Predictions of a model fitted to DFT for materials that may not exist (not first-principles results):

Task: estimate the ML model of a dielectric-dependent hybrid + SOC result for NaTa$_{0.25}$Sb$_{0.75}$O$_3$/AgTa$_{0.25}$Nb$_{0.75}$O$_3$, pseudomorphic on GdScO$_3$(001) (remark: this method failed a lab check).
Answer: CBO (AgTa$_{0.25}$Nb$_{0.75}$O$_3$ − NaTa$_{0.25}$Sb$_{0.75}$O$_3$) -0.2 eV